MgZn3S4 (I-42m)
functional: ML-r²SCAN
ε(0): 8

LiZnAgGeSe4 (C2/m, No. 12)
functional: ML-HSE06
ε(0): 9

SrLaNi2F9 (Cm, No. 8)
functional: ML-r2SCAN+U and HSE06
ε(0): 11

RbNaEr4Ta2W4O24 (C2, No. 5)
functional: ML-PBE0
ε(0): 17

Ag2CdGeSe4 (I-42m, No. 121)
functional: ML-r2SCANh
ε(0): 11

TlV5S10 (Cm, No. 8)
functional: ML-r2SCAN0
ε(0): 21

GeSiSb (R-3m, No. 166)
functional: ML-r²SCAN
ε(0): 13

HfW2O8 (P-31c, No. 163)
functional: ML-r²SCAN
ε(0): 9

NiAl2O4 (I41/amd, No. 141)
functional: ML-r2SCAN+U and HSE06
ε(0): 9

HfSnO4 (I41/amd, No. 141)
functional: ML-r²SCAN
ε(0): 22

Li4CaAs2 (I41/amd, No. 141)
functional: ML-r²SCAN
ε(0): 15

CsRb2ReO5 (P-1, No. 2)
functional: ML-r²SCAN
ε(0): 8

Cs8Al2Ga2Ge4As2O23 (P212121, No. 19)
functional: ML-r²SCAN
ε(0): 8

BrO2F (P212121, No. 19)
functional: ML-r2SCAN and r2SCAN+rVV10
ε(0): 8

SrZn2Ti2O7 (C2/m, No. 12)
functional: ML-r2SCAN and HSE06
ε(0): 23

PbZnB2O5 (C2, No. 5)
functional: ML-r2SCAN and r2SCAN+rVV10
ε(0): 12